Surrogate-model predictions

With ML-predicted r2SCAN+rVV10, we obtain for pyrochlore Bi2Ru2O7 (111) on a cubic SrCl2 (111) substrate (remark: this method failed a lab check: work of separation) an interface separation energy of 0.4 J m-2. Calculations on hexagonal TaB2 (10-11) on a tetragonal CrO2 (110) substrate with ML-predicted r2SCAN+rVV10 yield an interface separation energy of 1.94 J m-2. With ML-predicted r2SCAN+rVV10, we obtain for C15 PrMg2 (111) on a cubic ZnGa2O4 (111) substrate (remark: this method failed a lab check: work of separation) an interface separation energy of 3.32 J m-2. With ML-predicted r2SCAN+rVV10, we obtain for rhombohedral HgIn (11-20) on an orthorhombic FeAl3Si2 (100) substrate an interface separation energy of 1.31 J m-2. Calculations on Cmcm FeAl6(100) on F-43m BP(110) with ML-predicted r2SCAN+rVV10 (remark: this method failed a lab check: work of separation) yield an interface separation energy of 1.87 J m-2. Calculations on KBr (110) covered by Zn (0001) with ML-predicted r2SCAN+rVV10 (remark: this method failed a lab check: a work of adhesion's change between two substrates) yield a work of interfacial separation per unit area of 0.33 J m-2. With ML-predicted r2SCAN+rVV10, we obtain for TaN (10-11) (P-6m2) on a spinel Co3O4 (110) substrate (remark: this method failed a lab check: work of separation) an interface separation energy of 4.18 J m-2. With ML-predicted r2SCAN+rVV10, we obtain for monoclinic Sc2Si2O7 (010) on an orthorhombic Ag2GeS3 (100) substrate an interface separation energy of 0.53 J m-2.